Surrogate-model predictions

Calculations on I4122 CdAs2(100) on F-43m CdTe(111)A with ML-r2SCAN+rVV10 yield a work of separation of 0.76 J/m².
With ML-r2SCAN+rVV10, we obtain for the hexagonal AuSn(0001)/tetragonal Sn(100) interface a work of separation of 1.68 J/m².